Estimates for ideal, clean interfaces

{"formula": "Im-3m V(111) on P21/m V2O5(001)", "xc": "ML-r²SCAN+rVV10", "remark": "this method failed a lab check: work of separation", "work per unit area to separate the interface into two free surfaces [J m-2]": 5.09}
{"formula": "Ni(110)/BeSe(110)", "xc": "ML-r²SCAN+rVV10", "remark": "this method failed a lab check: work of separation", "work per unit area to separate the interface into two free surfaces [J m-2]": 1.57}
{"formula": "HfSiS(001)/Nb₃Se₄(112̄0)", "xc": "ML-r²SCAN+rVV10", "work per unit area to separate the interface into two free surfaces [J m-2]": 0.47}
{"formula": "Pt₂Si(100)/Os(0001)", "xc": "ML-r²SCAN+rVV10", "work per unit area to separate the interface into two free surfaces [J m-2]": 4.19}
{"formula": "Pa(101)/6H SiC(0001)B", "xc": "ML-r²SCAN+rVV10", "remark": "this method failed a lab check: work of separation", "work per unit area to separate the interface into two free surfaces [J m-2]": 4.86}
{"formula": "I4/mmm In(110) on P63/mmc Hf(10-11)", "xc": "ML-r²SCAN+rVV10", "work per unit area to separate the interface into two free surfaces [J m-2]": 2.78}
{"formula": "AuSn₄(001)/RuSb₂(110)", "xc": "ML-r²SCAN+rVV10", "remark": "this method failed a lab check: work of separation", "work per unit area to separate the interface into two free surfaces [J m-2]": 1.2}
{"formula": "PtSn₂(111)/LaBr₃(101̄0)", "xc": "ML-r²SCAN+rVV10", "remark": "this method failed a lab check: work of separation", "work per unit area to separate the interface into two free surfaces [J m-2]": 0.35}
{"formula": "Yb(111)/V₂GaC(0001)", "xc": "ML-r²SCAN+rVV10", "work per unit area to separate the interface into two free surfaces [J m-2]": 2.67}
{"formula": "film of Co(0001) on ZnF₂(100)", "xc": "ML-r²SCAN+rVV10", "remark": "this method has passed no lab check, and failed one on pairs that react", "reversible work per unit area to separate the interface into two free surfaces [J m-2]": 0.62}
{"formula": "LaRu₂(110)/BaB₂Se₆(001)", "xc": "ML-r²SCAN+rVV10", "remark": "this method failed a lab check: work of separation", "work per unit area to separate the interface into two free surfaces [J m-2]": 1.93}
{"formula": "Ir₂Si(001)/KBrO₃(112̄0)", "xc": "ML-r²SCAN+rVV10", "remark": "this method failed a lab check: work of separation", "work per unit area to separate the interface into two free surfaces [J m-2]": 1.36}
{"formula": "film of NiAl(110) on N-ended MoN(112̄0)", "xc": "ML-r²SCAN+rVV10", "remark": "this method has passed no lab check, and failed one on pairs that react", "reversible work per unit area to separate the interface into two free surfaces [J m-2]": 1.63}
{"formula": "film of Ta(110) on V₂C(111)", "xc": "ML-r²SCAN+rVV10", "remark": "this method has passed no lab check, and failed one on pairs that react", "reversible work per unit area to separate the interface into two free surfaces [J m-2]": 4.5}
{"formula": "BaMg₂As₂(101̄1)/NaI(100)", "xc": "ML-r²SCAN+rVV10", "work per unit area to separate the interface into two free surfaces [J m-2]": 0.42}
{"formula": "AcOCl(001)/Ba₂ZnAs₂(010)", "xc": "ML-r²SCAN+rVV10", "work per unit area to separate the interface into two free surfaces [J m-2]": 0.22}
{"formula": "Ir(100)/Pt₃Ge(101)", "xc": "ML-r²SCAN+rVV10", "work per unit area to separate the interface into two free surfaces [J m-2]": 4.36}
{"formula": "TiTe₂(0001)/LaCd(110)", "xc": "ML-r²SCAN+rVV10", "work per unit area to separate the interface into two free surfaces [J m-2]": 1.49}
{"formula": "ThSe(100)/MgO(100)", "xc": "ML-r²SCAN+rVV10", "remark": "this method failed a lab check: work of separation", "work per unit area to separate the interface into two free surfaces [J m-2]": 0.39}
{"formula": "Hf₃AlN(001)/CuS₂(100)", "xc": "ML-r²SCAN+rVV10", "work per unit area to separate the interface into two free surfaces [J m-2]": 3.94}
{"formula": "TaGe₂(0001)/Au(100)", "xc": "ML-r²SCAN+rVV10", "work per unit area to separate the interface into two free surfaces [J m-2]": 2.55}
{"formula": "Mg(0001)/YbIn(111)", "xc": "ML-r²SCAN+rVV10", "work per unit area to separate the interface into two free surfaces [J m-2]": 1.59}
{"formula": "Fm-3m Pd(110) on C2/m Gd3BiO3(100)", "xc": "ML-r²SCAN+rVV10", "remark": "this method failed a lab check: work of separation", "work per unit area to separate the interface into two free surfaces [J m-2]": 2.88}
{"formula": "TiSi₂(010) [Cmcm]/Sc₃InN(100)", "xc": "ML-r²SCAN+rVV10", "work per unit area to separate the interface into two free surfaces [J m-2]": 2.76}
{"formula": "Ca(110)/ZrRu(110)", "xc": "ML-r²SCAN+rVV10", "work per unit area to separate the interface into two free surfaces [J m-2]": 2.02}
{"formula": "P63/mmc Re(0001) on C2/m Hf2Te(001)", "xc": "ML-r²SCAN+rVV10", "work per unit area to separate the interface into two free surfaces [J m-2]": 2.44}
{"formula": "CuTe(001)/Cu₂HgSiTe₄(001)", "xc": "ML-r²SCAN+rVV10", "remark": "this method failed a lab check: work of separation", "work per unit area to separate the interface into two free surfaces [J m-2]": 0.3}
{"formula": "Li(110)/YZn(100)", "xc": "ML-r²SCAN+rVV10", "work per unit area to separate the interface into two free surfaces [J m-2]": 1.7}
{"formula": "Ni₂In₃(101̄0)/ZnV₂O₆(101̄)", "xc": "ML-r²SCAN+rVV10", "remark": "this method failed a lab check: work of separation", "work per unit area to separate the interface into two free surfaces [J m-2]": 0.97}
{"formula": "Li₂S(110)/CrN(100)", "xc": "ML-r²SCAN+rVV10", "work per unit area to separate the interface into two free surfaces [J m-2]": 1.01}
{"formula": "MgAl₂O₄(111)/SiS₂(100)", "xc": "ML-r²SCAN+rVV10", "work per unit area to separate the interface into two free surfaces [J m-2]": 0.39}
{"formula": "MgPd(100)/TiSi₂(010) [Cmcm]", "xc": "ML-r²SCAN+rVV10", "work per unit area to separate the interface into two free surfaces [J m-2]": 3.3}